Estimates for ideal, clean interfaces

Crystal & Method & Remark & Work of separation [J/m²] \\
\hline
interface between bismuth(0001) and TiSi-terminated pentatitanium trisilicide (10−11) & ML-estimated r²SCAN+rVV10 & this method has passed no lab check, and failed one on pairs that react & 1.31 \\
tetragonal strontium disulfide (001) on top of hexagonal cadmium sulfide (10-10) & ML-estimated r²SCAN+rVV10 & - & 0.66 \\